Within ML-r2SCAN, a pair of Ge_Be and Be_Ge antisite defects in BeGeAs₂ [I4̄2d, no. 122] (charge: 0) is found to have an energy to exchange two nearby atoms of 1.11 eV.
Within ML-r2SCAN, Cu₃Pt on a silica substrate (remark: a learned potential made the glass; this method failed a lab check) is found to have an effective work function of 4.33 eV.
Within ML-r2SCAN, Ta₈Sn [R3̄, no. 148] is found to have an estimated band gap of 0.00 eV.
Ti₉In₇N₄ [Pm, no. 6] was studied in ML-r2SCAN, where its shear modulus equals 61 GPa.